Values estimated by a neural network for known or invented materials (not simulated directly)

Q: What does ML-r2SCAN give for ordered Ca2.5Sr0.5Ge (space group #1)?
A: The modulus of hydrostatic compression is 24 GPa.

Q: What does ML-r2SCAN give for AlIn2Er2 (space group #65)?
A: The modulus of hydrostatic compression is 68 GPa.

Q: What does ML-r2SCAN+rVV10 give for Ir2Se3 (space group R-3m)?
A: The modulus of hydrostatic compression is 57 GPa.

Task: estimate the ML-r2SCAN result for Ba5Tm2Al9Ag2Ge2 (space group C2/m).
Answer: modulus of hydrostatic compression 44 GPa

Q: What does ML-r2SCAN give for Al3CuHf2 (space group #194)?
A: The modulus of hydrostatic compression is 132 GPa.

Task: estimate the ML-r2SCAN result for Sc6SbO12 (space group R-3).
Answer: modulus of hydrostatic compression 179 GPa

Task: estimate the ML-r2SCAN result for ScNb3P6O24 (space group #146).
Answer: modulus of hydrostatic compression 59 GPa

Task: estimate the ML-r2SCAN result for KInCr2O8 (space group C2/c).
Answer: modulus of hydrostatic compression 27 GPa